Surrogate-model predictions

Q: What does ML-estimated r2SCAN+rVV10 give for LaCu₂(0001) (P6/mmm)/VN(100) (Fm-3m)?
A: The work per unit area to separate the interface into two free surfaces is 1.8 J/m^2.

Task: estimate the ML-estimated r2SCAN+rVV10 result for P-6m2 MoP(10-11) on Pbcn CaB2O4(001) (remark: this method failed a lab check: work of separation).
Answer: work per unit area to separate the interface into two free surfaces 0.7 J/m^2

Q: What does ML-estimated r2SCAN+rVV10 give for Fm-3m InTe(111) on C2/m Ni3Sn4(001)?
A: The work per unit area to separate the interface into two free surfaces is 1.3 J/m^2.

Task: estimate the ML-estimated r2SCAN+rVV10 result for TmTl(111) (Pm-3m)/V₂GaC(0001) (P6₃/mmc).
Answer: work per unit area to separate the interface into two free surfaces 3 J/m^2

Task: estimate the ML-estimated r2SCAN+rVV10 result for NiMnSb(111) (F-43m)/CaO₂H₂(0001) (P-3m1) (remark: this method failed a lab check: work of separation).
Answer: work per unit area to separate the interface into two free surfaces 1 J/m^2

Task: estimate the ML-estimated r2SCAN+rVV10 result for Pm-3m PbTiO3(110) on P4/nmm BaHfN2(001).
Answer: work per unit area to separate the interface into two free surfaces 0.9 J/m^2

Task: estimate the ML-estimated r2SCAN+rVV10 result for WC(11-20) (P-6m2)/TaGe₂(10-10) (P6₂22).
Answer: work per unit area to separate the interface into two free surfaces 4.3 J/m^2

Q: What does ML-estimated r2SCAN+rVV10 give for R-3m Sb(0001) on Pnma PtSi(011)?
A: The work per unit area to separate the interface into two free surfaces is 0.8 J/m^2.